Estimates, from a fitted model

# ML-estimated elastic constant C33 [GPa]; ML-estimated bulk modulus K [GPa]
Sr2PtCl2O2 is 90 66
SiTi3 is 240 127
EuSn2 (space group P63/mmc) is 78 43.4
F2 is 11 4.01
GaMgO4Y (space group R-3m, No. 166) is 260 155
BrOTb is 53 47.8
Te0.3Ir0.7O2 is 370 214
Cr0.6Co0.4Si2 is 360 168
ErF4Na is 140 76
Ca(HS)2 is 26 20.8
CaMn7Se12 is 100 50
Ga0.7B0.3PO4 is 120 47.7
Mn0.98Mg0.01Sr0.005Ca0.005CO3 is 130 111
MgCu3NiF10 is 140 85
TaSe5 is 70 27.0
AsInS4 is 39 20.7